Q: What does ML-r²SCAN give for LiBi(SeO4)2 (space group I-4) (remark: without LO-TO splitting)?
A: The maximum zone-center phonon frequency (no LO-TO splitting) is 841 cm⁻¹.

Q: What does ML-r²SCAN give for LaYAg$_{2}$O$_{2}$Se$_{2}$ (space group P4mm, No. 99) (remark: without LO-TO splitting)?
A: The maximum zone-center phonon frequency (no LO-TO splitting) is 474 cm⁻¹.

Q: What does ML-r²SCAN give for Pd$_{2}$ZnIn (space group Fm$\bar{3}$m, No. 225) (remark: without LO-TO splitting)?
A: The maximum zone-center phonon frequency (no LO-TO splitting) is 176 cm⁻¹.

Task: estimate the ML-r²SCAN result for Ba1 F7 Na1 Ti1 (space group No. 62) (remark: without LO-TO splitting).
Answer: maximum zone-center phonon frequency (no LO-TO splitting) 644 cm⁻¹

Task: estimate the ML-r²SCAN result for Ba2Mg3Si5Ag10F40 (space group P2/m) (remark: without LO-TO splitting).
Answer: maximum zone-center phonon frequency (no LO-TO splitting) 781 cm⁻¹

Task: estimate the ML-r²SCAN result for Nb$_{4}$Ga$_{3}$Si$_{5}$C$_{2}$ (space group P4/nmm, No. 129) (remark: without LO-TO splitting).
Answer: maximum zone-center phonon frequency (no LO-TO splitting) 607 cm⁻¹

Task: estimate the ML-r²SCAN result for Ba2SnHgF9 (space group P31) (remark: without LO-TO splitting).
Answer: maximum zone-center phonon frequency (no LO-TO splitting) 522 cm⁻¹

Q: What does ML-r²SCAN give for PrCo2B2C (space group I4/mmm) (remark: without LO-TO splitting)?
A: The maximum zone-center phonon frequency (no LO-TO splitting) is 1256 cm⁻¹.